Surrogate-model predictions for possibly hypothetical materials (not calculations).

Sn₂₇Sb₄₆Se₂₇ glass | ML-r²SCAN (remark: a learned potential made the glass) | static dielectric constant: 41.8
24.8Y₂O₃·31.7SiO₂·30.3GeO₂·13.1B₂O₃ glass | ML-r²SCAN (remark: a learned potential made the glass) | static dielectric constant: 9.7
Si₀.₆₃Mg₀.₃₇O₀.₆₈₄N₀.₆₃₁ glass | ML-r²SCAN (remark: a learned potential made the glass) | static dielectric constant: 8.6
amorphous Si73Ca27 oxynitride with 27% N | ML-r²SCAN (remark: a learned potential made the glass) | static dielectric constant: 7.9
amorphous Sn67W22Zn11 oxide | ML-r²SCAN (remark: a learned potential made the glass) | static dielectric constant: 14.4
Sb₂₃Te₄Se₄₆S₂₇ glass | ML-r²SCAN (remark: a learned potential made the glass) | static dielectric constant: 17.7
25.5Ta₂O₅·37.6TiO₂·28.2ZrO₂·8.7Y₂O₃ glass | ML-r²SCAN (remark: a learned potential made the glass) | static dielectric constant: 22.4
Si₀.₄₉Zr₀.₂Al₀.₁₉Hf₀.₁₂O₀.₈₃₆N₀.₇₁₂ glass | ML-r²SCAN (remark: a learned potential made the glass) | static dielectric constant: 12.4
Si₀.₅₄Zr₀.₄₆O₁.₁₅N₀.₅₆₇ glass | ML-r²SCAN (remark: a learned potential made the glass) | static dielectric constant: 13.6
81.7SiO₂·18.3Na₂O glass | ML-r²SCAN (remark: a learned potential made the glass) | static dielectric constant: 5.26
60SiO₂·25Sc₂O₃·15CaO glass | ML-r²SCAN (remark: a learned potential made the glass) | static dielectric constant: 9.8
49.6SiO₂·19.5Nb₂O₅·19.5B₂O₃·11.3Al₂O₃ glass | ML-r²SCAN (remark: a learned potential made the glass) | static dielectric constant: 6.67
48.6GeO₂·43.2SnO₂·8.1La₂O₃ glass | ML-r²SCAN (remark: a learned potential made the glass) | static dielectric constant: 12.8
amorphous Sb52S28Si20 | ML-r²SCAN (remark: a learned potential made the glass) | static dielectric constant: 20.9
amorphous Mg13Se55Ti32 | ML-r²SCAN (remark: a learned potential made the glass) | static dielectric constant: 19.8
53.9SiO₂·12.4B₂O₃·21.3SrO·12.4TiO₂ glass | ML-r²SCAN (remark: a learned potential made the glass) | static dielectric constant: 6.89
Si₀.₇₅Zr₀.₁₉Ba₀.₀₆O₀.₈₃₃N₀.₇₃₈ glass | ML-r²SCAN (remark: a learned potential made the glass) | static dielectric constant: 9.8
88.7Al₂O₃·11.3MgO glass | ML-r²SCAN (remark: a learned potential made the glass) | static dielectric constant: 8.6
Hf₀.₅Al₀.₅O₁.₀₆₅N₀.₄₅₇ glass | ML-r²SCAN (remark: a learned potential made the glass) | static dielectric constant: 16.0
Ge₃₁As₃₇Se₃₂ glass | ML-r²SCAN (remark: a learned potential made the glass) | static dielectric constant: 15.6
(Ga₂O₃)₀.₅₇₁(ZnO)₀.₃₁₉(In₂O₃)₀.₁₀₉ glass | ML-r²SCAN (remark: a learned potential made the glass) | static dielectric constant: 12.2
81ZnO·11.9Ga₂O₃·7.1Ta₂O₅ glass | ML-r²SCAN (remark: a learned potential made the glass) | static dielectric constant: 14.1
Ge₃₀As₃₂Se₃₈ glass | ML-r²SCAN (remark: a learned potential made the glass) | static dielectric constant: 14.0
amorphous Hf51Zr35Sc9Ti5 oxide | ML-r²SCAN (remark: a learned potential made the glass) | static dielectric constant: 21.3
59GeO₂·15.6In₂O₃·25.4ZnO glass | ML-r²SCAN (remark: a learned potential made the glass) | static dielectric constant: 11.2
Si₉As₉Se₈₂ glass | ML-r²SCAN (remark: a learned potential made the glass) | static dielectric constant: 7.9
79.8SiO₂·9.3Al₂O₃·10.9HfO₂ glass | ML-r²SCAN (remark: a learned potential made the glass) | static dielectric constant: 5.04
amorphous Mg59Nb41 oxide | ML-r²SCAN (remark: a learned potential made the glass) | static dielectric constant: 16.7
88.9HfO₂·8.3Ta₂O₅·2.8Al₂O₃ glass | ML-r²SCAN (remark: a learned potential made the glass) | static dielectric constant: 18.8
Li₄₂Se₅₈ glass | ML-r²SCAN (remark: a learned potential made the glass) | static dielectric constant: 12.0
Ge₁₉Sb₂₃Se₅₈ glass | ML-r²SCAN (remark: a learned potential made the glass) | static dielectric constant: 18.7
81.7ZnO·18.3Al₂O₃ glass | ML-r²SCAN (remark: a learned potential made the glass) | static dielectric constant: 10.7